Approximate values from a learned model for known or invented materials:

Crystal & Space group & System & Method & Result \\
\hline
Cs$_4$HfTe$_4$ & #14 & - & ML-r2SCAN meta-GGA & κ$_L$ (avg., isotopically pure, 300 K, r2SCAN-BTE) 0.240 W/(m·K) \\
Ba$_4$OI$_6$ & #186 & temperature: 300 K & ML-r²SCAN+rVV10 & isotopically pure κ$_{ph}$ 0.54 W/(m·K) \\
Y$_2$Ti$_3$RuO$_{10}$ & #161 & temperature: 300 K & ML-r²SCAN+U & isotopically pure κ$_{ph}$ 3.7 W/(m·K) \\
Ca$_2$PbAlCl$_9$ & #2 & temperature: 300 K & ML-r²SCAN+rVV10 & isotopically pure κ$_{ph}$ 0.47 W/(m·K) \\
BaLaSbO$_5$ & #139 & - & ML-r2SCAN meta-GGA & κ$_L$ (avg., isotopically pure, 300 K, r2SCAN-BTE) 3.22 W/(m·K) \\
Sr$_2$CaO$_3$ & #12 & temperature: 300 K & ML-r²SCAN+rVV10 & isotopically pure κ$_{ph}$ 7.0 W/(m·K) \\
AlO(NO3) & P-1 & at 300 K & ML-r2SCAN meta-GGA & isotopically pure κ$_{ph}$ 3.6 W/(m·K) \\
MgZnAs$_4$ & #17 & temperature: 300 & ML-r2SCAN meta-GGA & κ$_L$ (avg., isotopically pure, 300 K, r2SCAN-BTE) 6.2 W/(m·K) \\
Li$_3$CuTe$_2$ & #115 & temperature: 300 K & ML-r²SCAN+rVV10 & isotopically pure κ$_{ph}$ 2.72 W/(m·K) \\
CsBaBiTeO6 & P4/nmm & at 300 K & ML-r2SCAN meta-GGA & isotopically pure κ$_{ph}$ 2.23 W/(m·K) \\
Ba5SrLa2Te9 & P1 & - & ML-r2SCAN meta-GGA & κ$_L$ (avg., isotopically pure, 300 K, r2SCAN-BTE) 2.29 W/(m·K) \\
Cu$_2$FeNbO$_6$ & #15 & temperature: 300 K & ML-r²SCAN+U & isotopically pure κ$_{ph}$ 4.7 W/(m·K) \\
Ba$_8$PbNi$_7$F$_{32}$ & #1 & temperature: 300 K & ML-r²SCAN+U & isotopically pure κ$_{ph}$ 0.99 W/(m·K) \\
CsAgBrF & #186 & temperature: 300 K & ML-r2SCAN meta-GGA & isotopically pure κ$_{ph}$ 0.49 W/(m·K) \\
Ca$_2$Mg$_6$Zn$_2$Ga$_4$Sn$_3$P$_{14}$ & #4 & temperature: 300 & ML-r2SCAN meta-GGA & κ$_L$ (avg., isotopically pure, 300 K, r2SCAN-BTE) 3.3 W/(m·K) \\
Mn$_3$Al$_4$Ga$_2$Se$_9$S$_3$ & #1 & temperature: 300 K & ML-r²SCAN+rVV10 & isotopically pure κ$_{ph}$ 6.2 W/(m·K) \\